Throughout this document, values are a machine-learned model's estimates of what the named functional would produce, not calculations or measurements. Some random noise has been added.

For an interface between LaC2 and Si(001) containing the Cr interstitial (remark: an idealized interface), the segregation energy (dopant energy at the best interface site minus that inside the semiconductor) expected from ML-estimated r2SCAN meta-GGA is about -1.6 eV.
Density functional theory with ML-estimated r2SCAN+rVV10 puts the relaxed work of separation (cost per unit area of detaching the film, with the impurity on the more favourable face) for the Sn(100)-on-MoO2(-101) interface carrying H at a coverage of 0.83 ML (remark: this method has passed no lab check, and failed one on pairs that react) at 0.5 J m⁻².
Going by ML-estimated r2SCAN+rVV10, the film-substrate work of separation (including relaxation, with the impurity remaining on the surface where it is more stable) for Ir(111) on MoB2(10-14) with 11.4 atoms of Al per square nanometre where the two meet (remark: this method has passed no lab check, and failed one on pairs that react) should be 3.2 J m⁻².
Note on Be on Ge's site next to N on Si's site in zinc-blende SiGe (F-43m, an ordered alloy): binding energy of the complex for neutral defects (positive if bound) with ML-estimated HSE06 hybrid DFT is about 1.4 eV.
For the Bi3V complex in diamond-cubic germanium (#227) after capturing an interstitial H atom (remark: all defects neutral), we find the ML-estimated HSE06 hybrid DFT interstitial-to-cluster binding energy to be about 1.8 eV.
Method: ML-estimated HSE06 hybrid DFT; property: E_bind (neutral defects, > 0 is attractive); structure: a Mn–Hf defect pair (Mn_i–Hf_i) in zircon (ZrSiO4); value: 0.4 eV.
Note that the ML-estimated r2SCAN+rVV10 relaxed separation energy per unit area for the Cr(110)/NiGe(210) stack with Si at a coverage of 1/2 ML between the layers (remark: this method has passed no lab check, and failed one on pairs that react) is 2.51 J m⁻².
